Machine-learning estimates, not calculations

Formula & Theory & Remark & Interfacial work of separation [J/m2] \\
\hline
Pm-3m Cu3Au(100) on I41/a SrWO4(001) & ML-r2SCAN+rVV10 & this method failed a lab check: work of separation & 0.86 \\
Fd-3m YNi2(110) on P63mc AlN(10-10) & ML-r2SCAN+rVV10 & this method failed a lab check: work of separation & 2.64 \\
cubic SrF$_2$(110) on rhombohedral NaLuS$_2$(10$\bar{1}$4) & ML-r2SCAN+rVV10 & - & 0.86 \\
P63/mmc Pt2Si3(0001) on P63mc InN(10-10) & ML-r2SCAN+rVV10 & this method failed a lab check: work of separation & 2.52 \\
cubic NiMnSb(110) on orthorhombic LaYO$_3$(110) & ML-r2SCAN+rVV10 & this method failed a lab check: work of separation & 1.17 \\
I4/mmm Na2HgO2(001) on P3121 GeO2(10-11) & ML-r2SCAN+rVV10 & - & 1.05 \\
cubic ScN(100) on cubic RbAu(110) & ML-r2SCAN+rVV10 & - & 0.57 \\
tetragonal TiGa$_3$(101) on monoclinic MoO$_2$(100) & ML-r2SCAN+rVV10 & - & 2.32 \\
In(101) bonded to Sc$_2$Si$_2$O$_7$(110) & ML-r2SCAN+rVV10 & this method failed a lab check: a work of adhesion's change between two substrates & 0.42 \\
P63/mcm Hf5Ge3(10-10) on C2/m Nb2Se(100) & ML-r2SCAN+rVV10 & - & 2.94 \\
R-3c Ti2O3(01-12) on F-43m GaP(110) & ML-r2SCAN+rVV10 & this method failed a lab check: work of separation & 0.78 \\
C15 YPt$_2$(100) on rock-salt HoAs(100) & ML-r2SCAN+rVV10 & - & 1.97 \\
hexagonal BaAg$_5$(11$\bar{2}$1) on cubic ThN(100) & ML-r2SCAN+rVV10 & - & 1.51 \\
L12 NbIr$_3$(111) on C15 HfMo$_2$(111) & ML-r2SCAN+rVV10 & - & 5.88 \\
Mn5Si3-type Y$_5$Si$_3$(10$\bar{1}$0) on tetragonal Hf$_2$Ge(101) & ML-r2SCAN+rVV10 & - & 2.98 \\
tetragonal Zr$_3$Si(100) on B2 ErMg(110) & ML-r2SCAN+rVV10 & - & 2.58 \\
orthorhombic Zn$_2$SnO$_4$(001) [spinel (100)] on cubic PbS(100) & ML-r2SCAN+rVV10 & - & 1.2 \\
cubic Fe$_4$N(100) on CdSb-type ZnAs(100) & ML-r2SCAN+rVV10 & this method failed a lab check: work of separation & 2.71 \\
Sr(111) bonded to BaF$_2$(111) & ML-r2SCAN+rVV10 & this method failed a lab check: a work of adhesion's change between two substrates & 0.53 \\
cubic InAs(110) on anti-bixbyite Mg$_3$P$_2$(110) & ML-r2SCAN+rVV10 & - & 1.49 \\
Rh(001) bonded to rock salt-type TaN(001) & ML-r2SCAN+rVV10 & this method has passed no lab check, and failed one on pairs that react & 4.42 \\
hexagonal Sr(10$\bar{1}$1) on orthorhombic Ti$_9$Se$_2$(010) & ML-r2SCAN+rVV10 & - & 1.4 \\
Pmmn Cu3Al(001) on Fd-3m LiZn(111) & ML-r2SCAN+rVV10 & - & 1.84 \\
cubic SiC$_2$N$_4$(100) on orthorhombic KAs(001) & ML-r2SCAN+rVV10 & - & 0.99 \\